# Surrogate-model predictions for real and hypothetical materials (not calculations)

## La3ScS6(110) in P21/m, from the bulk band edges
ML-HSE06 results
valence band maximum below the vacuum level: 6.09 eV